Approximate values: calculated results with some random noise added.

For N on O's site next to a vacancy of O in rhombohedral LaAlO3 (R-3c), we find the approximate DFT-r2SCAN binding energy (positive if they attract) (N_O(+1) + v_O(+2) → N_O–v_O(+3)) to be about -0.11 eV.
What does approximate DFT-HSE06 give for the binding energy (positive if they attract) (Fermi level at mid-gap) of a Sn substitutional on In adjacent to a P vacancy in cubic InP (F-43m, #216)? 0.24 eV.
Within the approximate DFT-r2SCAN approximation, the binding energy (positive if they attract) (B_Mg(+1) + H_i(-1) → B_Mg–H_i(0)) for B on Mg's site next to interstitial H in MgO (Fm-3m) takes the value about 4.58 eV.
As for a La vacancy adjacent to an interstitial H atom in hexagonal La2O3 (P-3m1, #164), the binding energy (positive if they attract) (v_La(-3) + H_i(+1) → v_La–H_i(-2)) with approximate DFT-HSE06 comes out at 1.63 eV.
Method: approximate DFT-HSE06; property: binding energy (positive if they attract) (Al_Ga(0) + C_O(-1) → Al_Ga–C_O(-1)); structure: an Al substitutional on Ga adjacent to a C substitutional on O in beta-Ga2O3 (C2/m, #12); value: about -0.4 eV.
Note that the approximate DFT-r2SCAN binding energy (positive if they attract) (S_As(+1) + v_Ga(-2) → S_As–v_Ga(-1)) for a S substitutional on As adjacent to a Ga vacancy in zinc-blende GaAs (F-43m, #216) (remark: v_Ga can rearrange into a lower defect) is about 0.94 eV.
The short answer is that the approximate DFT-HSE06 binding energy (positive if they attract) (Hf_Si(0) + v_Si(0) → Hf_Si–v_Si(0)) for a Hf substitutional on Si adjacent to a Si vacancy in alpha-quartz SiO2 (remark: Hf_Si–v_Si can rearrange into a lower defect) is 2.10 eV.
The binding energy (positive if they attract) (Mg_B(-1) + v_B(0) → Mg_B–v_B(-1)) for Mg on B's site next to a vacancy of B in BN (F-43m) (remark: Mg_B–v_B can rearrange into a lower defect), according to approximate DFT-r2SCAN, is about -0.2 eV.
